Calculated results with some random noise added

We ran approximate HSE06 on interstitial argon diffusion in zinc-blende ZnSe (neutral charge state) and found that its migration barrier (in all three dimensions) is 0.46 eV.